Estimated by a model fitted to DFT

* Fm-3m ErSb(100)/Pm-3m VRh3(100) interface: ML-predicted r2SCAN+rVV10 work of separation 2.98 J/m²
* Fm-3m CoSi2(111)/Pm-3m SrTl(110) interface: ML-predicted r2SCAN+rVV10 work of separation 2 J/m²